Machine-learning estimates, not calculations

Formula & Theory & Remark & Work of separation [J/m²] \\
\hline
BaMg$_2$P$_2$(0001)/hexagonal Si$_3$N$_4$(10-10) & estimated r2SCAN+rVV10 & - & 2.29 \\
Fm-3m LaSe(100) on F-43m CuI(100) & estimated r2SCAN+rVV10 & this method failed a lab check: work of separation & 0.73 \\
P4/nmm TaMoN(001) on I-4 Ni3P(110) & estimated r2SCAN+rVV10 & - & 2.16 \\
TiRu(100)/c-BN(110) & estimated r2SCAN+rVV10 & this method failed a lab check: work of separation & 2.95 \\
IrGe(001)/V$_3$S(110) & estimated r2SCAN+rVV10 & - & 3.12 \\
Bi$_2$Ru$_2$O$_7$(100)/Rb$_2$PtC$_2$(10-10) & estimated r2SCAN+rVV10 & this method failed a lab check: work of separation & 1.41 \\
I-42d AgGaTe2(101) on R-3m Bi2GeTe4(0001) & estimated r2SCAN+rVV10 & - & 0.22 \\
NiSi(111)/BaZnOS(001) & estimated r2SCAN+rVV10 & this method failed a lab check: work of separation & 0.94 \\
I41md NbP(001) on P-43m Cu3TaTe4(110) & estimated r2SCAN+rVV10 & this method failed a lab check: work of separation & 2.03 \\
P6/mmm TiB2(10-11) on Fd-3m YNi2(111) & estimated r2SCAN+rVV10 & - & 3.5 \\
NbIr$_3$(111)/Co$_2$Si(001) & estimated r2SCAN+rVV10 & - & 4.73 \\
NiAl(110) on InTaO4(010) (wolframite structure) & estimated r2SCAN+rVV10 & this method failed a lab check: a work of adhesion's change between two substrates & 1.86 \\
NiSi$_2$(110)/Ir(110) & estimated r2SCAN+rVV10 & - & 5 \\
Fm-3m Pb(111) on Fm-3m TbTe(100) & estimated r2SCAN+rVV10 & - & 0.72 \\
Mo$_2$C(010)/Cu$_3$Ge(100) & estimated r2SCAN+rVV10 & - & 3.54 \\
AgCl(100)/CaHCl(001) & estimated r2SCAN+rVV10 & - & 0.56 \\
Sr(111) on LaAlO$_3$(10−14) & estimated r2SCAN+rVV10 & this method failed a lab check: a work of adhesion's change between two substrates & 1 \\
Sr$_3$Sn$_2$O$_7$(100)/Ba$_2$ZnO$_3$(001) & estimated r2SCAN+rVV10 & - & 0.81 \\
Co$_2$AlSi$_2$(11-20)/Cu$_{15}$Si$_4$(110) & estimated r2SCAN+rVV10 & - & 3.13 \\
ThCl$_4$(101)/InP(110) & estimated r2SCAN+rVV10 & - & 0.34 \\
BeTe(110)/WS$_2$(0001) & estimated r2SCAN+rVV10 & - & 0.21 \\
Fm-3m HoTe(100) on Pnma IrSi(101) & estimated r2SCAN+rVV10 & - & 1.91 \\
P63/mmc Pr(0001) on Fm-3m YH2(110) & estimated r2SCAN+rVV10 & - & 1.53 \\
ZrB$_2$(10-11)/Tc(10-10) & estimated r2SCAN+rVV10 & - & 4.4 \\
La(111) on polar orthorhombic hafnia-type ZrO$_2$(100) & estimated r2SCAN+rVV10 & this method failed a lab check: a work of adhesion's change between two substrates & 1.8 \\
CoSn$_2$(101)/Al(111) & estimated r2SCAN+rVV10 & - & 1.49 \\
CoGa(110)/TiO(001) & estimated r2SCAN+rVV10 & - & 2.41 \\
PdCu$_3$(111)/Ru(10-10) & estimated r2SCAN+rVV10 & - & 4.46 \\
TiAl(101) on YSi(111) (CrB structure) & estimated r2SCAN+rVV10 & this method has passed no lab check, and failed one on pairs that react & 2.39 \\
LuPd(110)/MnF$_2$(110) & estimated r2SCAN+rVV10 & this method failed a lab check: work of separation & 1.78 \\
Ni(111) on YAlO3(100) (orthorhombic perovskite structure) & estimated r2SCAN+rVV10 & this method failed a lab check: a work of adhesion's change between two substrates & 1.51 \\
Al(111) on MoN-ended MoN(11−20) & estimated r2SCAN+rVV10 & this method has passed no lab check, and failed one on pairs that react & 3.2 \\